## terbium (I4/mmm), dilute Tc impurity
ML-r²SCAN results
enthalpy of dissolution of the solute from its elemental form: 0.78 eV

## (110) Ag4SeO4 surface (P4_2/n), from the bulk band edges
ML-r²SCAN results
valence band maximum below the vacuum level: 5.33 eV

## SrBi4ZnO12 (P2_1/m), Zn_Bi center, optimal growth conditions for forming the defect
ML-r²SCAN with HSE06 band edges results
remark: further charges may be stable
defect formation enthalpy with the Fermi energy at midgap: 3.32 eV

## AuCr on amorphous HfO2
ML-r²SCAN results
remark: a learned potential made the glass; this method failed a lab check
effective gate work function φm,eff: 4.22 eV

## bilayer FeBr3
ML-r²SCAN+rVV10 results
remark: this method failed a lab check
work of separation W_sep: 0.202 J/m²

## LaPd5/ZnS(001)
ML-r²SCAN results
areal energy density of the interface: -0.25 J/m²

## Ta5Al4Zn6In6Pt9 (P4/mmm)
ML-r²SCAN results
Drude plasma frequency: 3.27 eV

## (031) Ti5MnRu6 surface (Immm)
ML-r²SCAN results
work function: 3.95 eV

## Ga in Cu at 800 K
ML-r²SCAN results
free energy change per solute atom on segregation from the bulk to grain boundaries: -0.22 eV

## (001) La3PO6 surface (P2/m), from the bulk band edges
ML-r²SCAN+U results
valence band maximum below the vacuum level: 4.33 eV

## Zn2In5Sb2Te2P3 (P21)
ML-r²SCAN+rVV10 results
average lattice thermal conductivity κL at room temperature without isotope scattering (Boltzmann transport equation, r2SCAN): 7.1 W m-1 K-1

## SrZnBeN2 (Fmmm), Be_Sr center
ML-DD-RSH-CAM results
remark: further charges may be stable
(+1/0) defect level above the top of the valence band: 0.41 eV

## ScMg3In2 (Cmmm)
ML-r²SCAN results
Drude plasma frequency: 4.42 eV

## CsHoCdTe3 (Cmcm), Sc_Ho center, optimal growth conditions for forming the defect
ML-r²SCAN+rVV10 with HSE06 band edges results
remark: further charges may be stable
defect formation enthalpy with the Fermi energy at midgap: 0.01 eV

## crystalline Ta3Ir on amorphous HfO2
ML-r²SCAN results
remark: a learned potential made the glass
work of separation with slabs frozen at the interface geometry: 3.60 J/m²

## bilayer CrCuTi2S6
ML-r²SCAN+rVV10 results
remark: this method failed a lab check
work of separation W_sep: 0.359 J/m²

## ZrNb3V8 (P3m1)
ML-r²SCAN results
electrical resistivity at 300 K: 150 μΩ cm

## Pd2HfAl (P6_3/mmc)
ML-r²SCAN results
rigidity modulus: 61 GPa

## C14H13Nd5O5 (P-1), F_O center
ML-r²SCAN+rVV10 with HSE06 band edges results
remark: further charges may be stable; 4f levels left out
(+1/0) defect level above the top of the valence band: 3.04 eV

## Ti(10-10)/ML MoSe2 contact
ML-r²SCAN+rVV10 with HSE06 band edges results
remark: this method failed a lab check
Schottky barrier to the conduction band: 0.98 eV

## amorphous Zn43Fe25Ge17Si15 oxide
ML-r²SCAN+rVV10 results
remark: a learned potential made the glass
density: 4.65 g/cm³

## Hf2Pd5 (P4/mbm), neutral Vac_Pd center, Pd-rich limit
ML-r²SCAN results
defect formation enthalpy ΔHf: 2.06 eV

## P63/mcm Nb5N6(0001) on P42/nmc HfO2(101)
ML-r²SCAN+rVV10 with HSE06 band edges results
remark: this method failed a lab check
Schottky barrier to the conduction band: 1.64 eV

## non-crystalline silicon yttrium oxynitride (Y/(Si+Y) = 0.15, N/(N+O) = 0.39)
ML-r²SCAN results
remark: a learned potential made the glass
ΔE_form: -2.23 eV atom⁻¹

## CoSi on AlGaN2(0001)
ML-r²SCAN with HSE06 band edges results
remark: this method failed a lab check
Schottky barrier to the conduction band: 1.66 eV

## ScGeS3 (R-3), 300 K
ML-r²SCAN+rVV10 results
lattice thermal conductivity without isotope scattering: 8.9 W m-1 K-1

## non-crystalline silicon zirconium oxynitride (Zr/(Si+Zr) = 0.27, N/(N+O) = 0.35)
ML-r²SCAN+rVV10 results
remark: a learned potential made the glass
density: 3.42 g/cm³

## ordered Ga0.2Al0.8Sb (Imm2), Si_Al center
ML-DD-RSH-CAM results
remark: further charges may be stable
(+1/0) defect level above the top of the valence band: 1.52 eV

## a-Fe-Co-B-Hf (20 at.% Co, 10 at.% B and 10 at.% Hf, balance Fe)
ML-r²SCAN results
remark: a learned potential made the glass; the modulus is about 15% above a fully relaxed glass's
elastic modulus (E): 148 GPa

## Cr (Im-3m), dilute Se solute
ML-r²SCAN results
enthalpy of dissolution of the solute from its elemental form: 1.61 eV

## magnesium cobaltite (I4_1/a)
ML-r²SCAN+U results
remark: without LO-TO splitting
highest phonon wavenumber at q = 0 (without LO–TO splitting): 689 cm^-1

## Ac2GaN3 (I222)
ML-GW (G0W0@r²SCAN) results
estimated band gap: 2.32 eV